Estimates, from a fitted model

For each compound: ML-estimated lattice thermal conductivity [W/(m K)]; ML-estimated enthalpy of formation [eV/atom]
HoCoAs2 is 4.79, -0.90
BaNb2C12O7 is 5.1, -0.89
Na9CrHg6GeRh2 is 0.86, -0.18
Cs3Ge2S4 [Pnma] is 0.68, -1.04
Nd0.0445La0.8455Fe4Sb12.02 [Im-3] is 1.43, -0.22
CoNb0.081Ta0.729Sb is 2.88, -0.32
CoSi0.78Ge0.22 is 6.5, -0.42
BiSbTe2O is 0.85, -0.51
PIrPt5 is 2.44, -0.19
NbAlRh2 is 7.3, -0.74
Ce2Tm3Ag5Sn5 is 2.59, -0.59
Cu0.71Ag0.29InTe2 is 2.12, -0.31
Ge0.44Sb2Te0.56Ru is 1.94, -0.27
PtAs2Te is 4.51, -0.39
NdBi2Ag is 1.91, -0.63
Pr0.9Mn1.2Cr2.8As12 is 2.75, -0.35